Machine-learning estimates, not calculations

{"formula": "Pd3Sn (111) on top of Ti3Al (0001)", "xc": "surrogate r²SCAN+rVV10", "work of separation (WoS) [J/m²]": 4.32}
{"formula": "Pd (111) on top of NiF2 (101)", "xc": "surrogate r²SCAN+rVV10", "remark": "this method failed a lab check: work of separation", "work of separation (WoS) [J/m²]": 0.91}